Estimates for ideal, clean interfaces

| Compound | Method | Remark | Ideal work of separation [J/m2] |
|---|---|---|---|
| orthorhombic V$_{3}$B$_{4}$(001)/tetragonal CuBSe$_{2}$(103) interface | ML-predicted r2SCAN+rVV10 | this method failed a lab check: work of separation | 2.37 |